(110) Ca1 Ga2 surface [#227]; ML-r2SCAN; WF 3.7 eV